Machine-learning estimates, not calculations

Q: What does ML-predicted r²SCAN+rVV10 give for an orthorhombic LaRh(010)/rhombohedral Ba3Nb2O8(01-12) stack (remark: this method failed a lab check: work of separation)?
A: The interface separation energy is 0.84 J/m^2.

Q: What does ML-predicted r²SCAN+rVV10 give for a monoclinic TaSe3(10-1)/rhombohedral Pt3Te4(0001) stack?
A: The interface separation energy is 0.3 J/m^2.

Task: estimate the ML-predicted r²SCAN+rVV10 result for P-3m1 PtTe2(0001) on Fm-3m Co(110).
Answer: interface separation energy 2.01 J/m^2

Task: estimate the ML-predicted r²SCAN+rVV10 result for a cubic Ta(100)/tetragonal NiF2(101) stack (remark: this method failed a lab check: work of separation).
Answer: interface separation energy 1.63 J/m^2

Q: What does ML-predicted r²SCAN+rVV10 give for Be(0001) bonded to CoSi2(111) (fluorite structure) (remark: this method has passed no lab check, and failed one on pairs that react)?
A: The work of interfacial separation per unit area is 2.55 J/m^2.

Q: What does ML-predicted r²SCAN+rVV10 give for a cubic HoMg(100)/monoclinic ZrS3(001) stack (remark: this method failed a lab check: work of separation)?
A: The interface separation energy is 3.13 J/m^2.

Task: estimate the ML-predicted r²SCAN+rVV10 result for Pm-3m SrTl(110) on Fm-3m HoS(100).
Answer: interface separation energy 1.04 J/m^2

Task: estimate the ML-predicted r²SCAN+rVV10 result for P63/mmc Pm(0001) on P6/mmm TaB2(10-12).
Answer: interface separation energy 3.45 J/m^2

Task: estimate the ML-predicted r²SCAN+rVV10 result for Co(0001) bonded to HfO2(101) (tetragonal zirconia structure) (remark: this method failed a lab check: a work of adhesion's change between two substrates).
Answer: work of interfacial separation per unit area 1.41 J/m^2

Task: estimate the ML-predicted r²SCAN+rVV10 result for an orthorhombic PtGe(001)/trigonal Sm2O2S(01-11) stack (remark: this method failed a lab check: work of separation).
Answer: interface separation energy 0.9 J/m^2

Q: What does ML-predicted r²SCAN+rVV10 give for Na(110) bonded to PtSi(111) (MnP structure) (remark: this method has passed no lab check, and failed one on pairs that react)?
A: The work of interfacial separation per unit area is 1.66 J/m^2.

Task: estimate the ML-predicted r²SCAN+rVV10 result for Pb(111) on Si2N2O(110) (sinoite structure) (remark: this method failed its lab check).
Answer: work of interfacial separation per unit area 0.86 J/m^2

Q: What does ML-predicted r²SCAN+rVV10 give for a cubic HoHg(100)/cubic YZn(100) stack?
A: The interface separation energy is 3.05 J/m^2.

Q: What does ML-predicted r²SCAN+rVV10 give for a trigonal Ta2C(01-11)/cubic TmIn3(110) stack?
A: The interface separation energy is 2.42 J/m^2.

Task: estimate the ML-predicted r²SCAN+rVV10 result for a cubic K(100)/tetragonal Cr5B3(001) stack.
Answer: interface separation energy 1.15 J/m^2

Task: estimate the ML-predicted r²SCAN+rVV10 result for Pnma NiGe(101) on C2/m BaBiO3(111) (remark: this method failed a lab check: work of separation).
Answer: interface separation energy 1.67 J/m^2

Task: estimate the ML-predicted r²SCAN+rVV10 result for a tetragonal CaMoO4(112)/orthorhombic Ag3PS4(010) stack.
Answer: interface separation energy 0.55 J/m^2

Task: estimate the ML-predicted r²SCAN+rVV10 result for a monoclinic Nb2Se3(10-1)/tetragonal AlInAs2(112) [zincblende (110)] stack (remark: this method failed a lab check: work of separation).
Answer: interface separation energy 0.3 J/m^2

Q: What does ML-predicted r²SCAN+rVV10 give for P21/c Pd7Se2(100) on Pnma NiSi(011)?
A: The interface separation energy is 3.45 J/m^2.

Q: What does ML-predicted r²SCAN+rVV10 give for Fd-3m LaMg2(100) on I4/mcm Ba3TiS5(001) (remark: this method failed a lab check: work of separation)?
A: The interface separation energy is 1.02 J/m^2.

Q: What does ML-predicted r²SCAN+rVV10 give for I4/mcm W5Si3(100) on Pa-3 MgTe2(100) (remark: this method failed a lab check: work of separation)?
A: The interface separation energy is 1.85 J/m^2.

Task: estimate the ML-predicted r²SCAN+rVV10 result for P63/mmc Ho(0001) on Fd-3m NdMg2(111).
Answer: interface separation energy 2.41 J/m^2

Task: estimate the ML-predicted r²SCAN+rVV10 result for P42/mnm CrO2(100) on P63/mmc CuAlO2(10-10) (remark: this method failed a lab check: work of separation).
Answer: interface separation energy 1.26 J/m^2

Task: estimate the ML-predicted r²SCAN+rVV10 result for a hexagonal Ho(10-10)/cubic RbF(100) stack (remark: this method failed a lab check: work of separation).
Answer: interface separation energy 0.63 J/m^2

Q: What does ML-predicted r²SCAN+rVV10 give for Pm-3m LuPd(110) on Im-3m W(110)?
A: The interface separation energy is 3.55 J/m^2.

Task: estimate the ML-predicted r²SCAN+rVV10 result for a cubic NbN(100)/cubic LaMg2(100) stack.
Answer: interface separation energy 2.04 J/m^2

Task: estimate the ML-predicted r²SCAN+rVV10 result for a cubic Pb(100)/cubic Cu3Au(100) stack.
Answer: interface separation energy 1.96 J/m^2

Task: estimate the ML-predicted r²SCAN+rVV10 result for a tetragonal TlSe(211)/tetragonal Na2HgO2(001) stack.
Answer: interface separation energy 0.34 J/m^2

Task: estimate the ML-predicted r²SCAN+rVV10 result for a tetragonal PrOI(001)/tetragonal RbAgO(110) stack.
Answer: interface separation energy 0.19 J/m^2

Task: estimate the ML-predicted r²SCAN+rVV10 result for an orthorhombic ZrSi(111)/cubic CaSe(100) stack (remark: this method failed a lab check: work of separation).
Answer: interface separation energy 0.88 J/m^2

Q: What does ML-predicted r²SCAN+rVV10 give for a monoclinic MoO2(010)/cubic Au(100) stack?
A: The interface separation energy is 0.65 J/m^2.

Task: estimate the ML-predicted r²SCAN+rVV10 result for a tetragonal ZrO2(101)/tetragonal GdVO4(100) stack.
Answer: interface separation energy 1.37 J/m^2